These calculated values have been blurred a little, so none is exact.

The band offset VBM(YN) − VBM(TiS2) obtained with approximate r²SCAN+rVV10 with HSE06 band edges for a Fm-3m YN(100)/P-3m1 TiS2(0001) junction is about -0.23 eV.
With the approximate DFT-HSE06 functional, the acceptor level (0/1-) above Ev for the Ca–N complex (CaZr–NO) in m-zirconium oxide (remark: the host may rearrange around Ca_Zr–N_O(0); Ca_Zr–N_O(-1) has rearranged away from the named sites; the host may rearrange around Ca_Zr–N_O(-1)) works out to about 1.97 eV.
The short answer is that the approximate DFT-HSE06 barrier to migration in the [0 0 1] direction for Al_{i} diffusion in trisilicon tetranitride (P63/m, No. 176, β-phase, charge state +3) is about 0.5 eV.
Density functional theory with approximate DFT-HSE06 puts the segregation energy E_seg from the Si0.5Ge0.5 interior for Se in place of Ge or Si at the interface of Si0.5Ge0.5 on Si(001) (1.69×10¹⁴ per cm²) (remark: the alloy is an ordered stand-in) at -0.1 eV.
Approximate DFT-r2SCAN | largely disordered Ba3Ru on HfO2 (remark: a learned potential made the glass) | work of separation with slabs frozen at the interface geometry | 3.22 J m-2
We consider zinc substituted for aluminum or gallium at the interface between AlN and the GaN(0001) substrate (impurity sheet density 2.85×10¹⁴ cm⁻²), for which the approximate DFT-HSE06 site energy when replacing gallium in the interior of GaN, with the main interface site taken as zero is 0.02 eV.
The approximate DFT-r2SCAN binding energy of the solute-vacancy pair (positive when bound) for diffusion of the Au_{Pt}-V_{Pt} complex in platinum (Fm-3m, No. 225, fcc) is 0.00 eV.
The approximate r²SCAN+rVV10 number for the ideal work of separation (W_sep) of C2/m Ni3Sn4(20-1)/P63/mmc CaIn2P2(0001) (remark: this method failed a lab check: work of separation) is 2.16 J m-2.
For the In0.5625Al0.4375Sb/In0.75Al0.25Sb heterojunction grown on InSb(110), the approximate HSE06 + spin-orbit coupling band offset VBM(In0.5625Al0.4375Sb) − VBM(In0.75Al0.25Sb) is 0.0 eV.
System: Fe in place of Al, Ga or In at the interface of In0.5Al0.5As on In0.5Ga0.5As(001) (1.44×10¹⁴ per cm²); functional: approximate DFT-HSE06; segregation energy E_seg from the In0.5Al0.5As interior: -0.09 eV.
The approximate DFT-HSE06 value of the binding energy for neutral defects (isolated defects minus complex) for the Ga–vacancy complex (GaAl–VO) in theta-aluminium oxide is about 1.39 eV.
Approximate DFT-r2SCAN puts the average segregation energy per defect for a (11-24) GB in Ru with C inserted in interstice 2 at about -1.6 eV.
For the band offset VBM(Zn3Mo2O9) − VBM(K3OI) of a P21/m Zn3Mo2O9(001)/Pm-3m K3OI(100) junction, approximate r²SCAN+rVV10 with HSE06 band edges yields -1.9 eV.
Going by approximate DFT-r2SCAN, the work of separation with slabs frozen at the interface geometry for largely disordered CrHf on amorphous HfSiO4 with 7 O/nm² between them (remark: a learned potential made the glass) should be 1.79 J m-2.
Evaluating the binding energy for V_{Mo}^{2-} + H_{i}^{0} -> (V_{Mo}–H_{i})^{2-} (isolated defects minus complex) for a vacancy of Mo next to interstitial H in 2H-MoS2 (P63/mmc) with approximate DFT-HSE06 gives 1.8 eV.
System: the W Σ3(112) GB with interstitial H at site 1; functional: approximate DFT-r2SCAN; average segregation energy per defect: -0.60 eV.
For the minimum segregation energy of C-doped Ni at 650 K, approximate DFT-r2SCAN yields -0.68 eV.
